ML estimates for known or invented materials (not calculations).

ML-r2SCAN meta-GGA predicts that tetragonal Al2 Sc1 Si1 (101) (space group #123) has a ΔE_CH3* (r2SCAN) of 0.3 eV.
an ML model of the study of adsorption in HSE06+D4 (starting from r²SCAN's structures) gives the (10-11) facet of hexagonal titanium digermanide (TiGe2) (space group #191) a HSE06-D4 E_ad of O of -0.9 eV.
ML-r2SCAN meta-GGA predicts that monoclinic Al2 Au1 Y2 (001) (space group #12) has an E_ad of H using r²SCAN of -0.8 eV.
an ML model of the study of adsorption in HSE06+D4 (starting from r²SCAN's structures) predicts that the (0001) facet of trigonal cupric sulfide (CuS) (space group #156) has a HSE06-D4 E_ad of H of -0.4 eV.
ML-r2SCAN meta-GGA gives monoclinic Au3 Bi2 Ca1 (100) (space group #12) a ΔE_OOH* (r2SCAN) of 2.7 eV.
ML-RPBE predicts that the (0001) surface of IrPd3Sb4 (space group P-3m1) has a DFT (RPBE) adsorption energy for H* of 0.0 eV.
ML-BEEF-vdW, on RPBE's structures gives hexagonal B1 Bi3 Zr5 (10-12) (space group #193) a Cl adsorption energy (BEEF-vdW) of -2.6 eV.
an ML model of the study of adsorption in HSE06 (starting from r²SCAN's structures) predicts that the (11-20) surface of ZrAlMoW (space group P3m1) has a HSE06-calculated hydrogen adsorption energy ΔE_H of -1.1 eV.
an ML model of the study of adsorption in HSE06+D4 (starting from r²SCAN's structures) gives monoclinic Cr1 Fe2 S4 (10-3) (space group #12) an adsorption energy E_ads of CO calculated using HSE06 with the D4 dispersion correction of -0.9 eV.
ML-r2SCAN meta-GGA predicts that the (10-10) surface of BaAl12O19 (space group P63/mmc) has a ΔE_CH3* (r2SCAN) of 0.3 eV.
ML-r2SCAN meta-GGA predicts that orthorhombic Al1 In2 Rh3 (061) (space group #65) has an E_ad of F using r²SCAN of -0.8 eV.
ML-r2SCAN meta-GGA predicts that orthorhombic Er3 Mn1 (010) (space group #62) has an E_ad of S using r²SCAN of -3.9 eV.
ML-BEEF-vdW, on RPBE's structures gives cubic Mg2 Ni1 Pd1 (100) (space group #225) a H adsorption energy (BEEF-vdW) of -0.4 eV.
ML-RPBE predicts that cubic Si1 Ta1 Ti3 (100) (space group #221) has a DFT (RPBE) adsorption energy for S* of -3.5 eV.
an ML model of the study of adsorption in HSE06+D4 (starting from r²SCAN's structures) gives orthorhombic Au4 Ni6 Pd2 Y1 (001) (space group #71) an adsorption energy E_ads of CO calculated using HSE06 with the D4 dispersion correction of -1.5 eV.
an ML model of the study of adsorption in HSE06+D4 (starting from r²SCAN's structures) gives orthorhombic Be1 Mg2 Te3 (100) (space group #36) a HSE06-D4 E_ad of S of 0.3 eV.